Migration of the C vacancy in tungsten platinum carbide WPtC2 [P4/mmm, #123] (path: the easiest) was studied in ML-r2SCAN on a learned potential's paths, where its activation energy for migration equals 2.4 eV. A (101) slab of neodymium tungsten silicide NdW2Si2 [I4/mmm, #139] was studied in ML-r2SCAN, where its specific surface energy equals 2.2 J/m2. the barium platinum zinc germanide Ba2Pt4Zn3Ge [P-4m2, #115] was studied in ML-r2SCAN, where its compression modulus equals 91 GPa. Cmcm CrB(010) on Cmc21 SrBi2Ta2O9(100) was studied in ML-r2SCAN+rVV10 (remark: this method failed a lab check), where its interfacial work of separation equals 2.8 J/m2. The (010) surface of AuGaF6 [P-1] (from the bulk band edges) was studied in ML-r2SCAN, where its ionization energy equals 9.8 eV. The (20-1) surface of As3Te2Se2 [C2/m] was studied in ML-r2SCAN+rVV10, where its workfunction equals 4.5 eV. PbTiO3/LaGa0.75Sc0.25O3 on BaSnO3(001) was studied in an ML model of a dielectric-dependent hybrid+SOC (remark: this method failed a lab check), where its conduction-band edge of the second layer above that of the first layer equals 2.7 eV. Within ML-r2SCAN+rVV10, Cs2RbSb2Cl9 [P-3m1] is found to have a compression modulus of 17 GPa. the La-Y-In compound LaY3In4 [Pmma, #51] was studied in ML-r2SCAN, where its elastic shear modulus equals 25 GPa. Within ML-r2SCAN+rVV10, La4Y2Se3S6 [P-1, #2] is found to have an elastic shear modulus of 29 GPa. amorphous Te58Ti42 oxide was studied in ML-r2SCAN (remark: a learned potential made the glass), where its static dielectric constant equals 24. Y3AgRuIr2Zn2 [Amm2, #38] was studied in ML-r2SCAN, where its elastic shear modulus equals 40 GPa. Within ML-r2SCAN+rVV10, bilayer NiSSe (remark: this method failed a lab check) is found to have a work of adhesion of 0.47 J/m2. A (11-20) slab of Mg4Se3O [R3m, #160] was studied in ML-RPBE, where its RPBE ΔE_ads(*H) equals 1.3 eV. amorphous Ge15Te58Se27 was studied in ML-r2SCAN with HSE06's shift (remark: a learned potential made the glass; this method failed a lab check), where its estimated Tauc gap equals 0.8 eV. Within ML-r2SCAN, a-Ga0.35La0.34Y0.31O1.09N0.27 (remark: a learned potential made the glass) is found to have a ΔEf of -2.7 eV atom⁻¹.